Formula  Symmetry  Case  Functional  Remark  Result
MgSrTe₂O₇  Ama2, No. 40  Te_Mg + Mg_Te antisite pair, charge: 0  ML-r2SCAN meta-GGA  -  close anti-site pair energy 2.98 eV
IrTa₄C₃  P6₃/mmc, No. 194  -  ML-r2SCAN meta-GGA  -  estimated band gap 0.00 eV
rhombohedral Ba₂PCl(101̄4)/orthorhombic SrNb₆O₁₆(010) stack  -  -  ML-r²SCAN+rVV10  this method failed a lab check  work of separation W_sep 1.29 J m-2
Pu₂La₂O₇  Fd3̄m, No. 227  -  ML-r²SCAN+U  -  valence-band hole effective mass 5.0 m0